Estimates, from a fitted model

For each compound: ML-estimated energy gap [eV]; ML-estimated formation energy [eV/atom]; ML-estimated static dielectric constant; ML-estimated high-frequency dielectric constant
Rb4Fe12Sn3Mo2S29 0.9 -0.74 12.3 6.5
Rb2PtBr6 1.8 -1.19 6.5 3.87
Cu0.5GeSr0.0525Pb1.6975S4 1.6 -0.52 32.1 8.2
La3SnLiSe7 1.9 -1.75 16.6 6.7
Nb2Tl3Cu0.6Ag0.4Se12 (P2_1/c) 0.8 -0.47 19.6 9.3
Ba0.06Sr1.94CuMoO6 1.9 -2.42 23.3 5.2
Rb2ZnGe3Se8 2.3 -0.72 9.0 5.2
Ag2ZnSiTe4 1.6 -0.24 10.4 8.4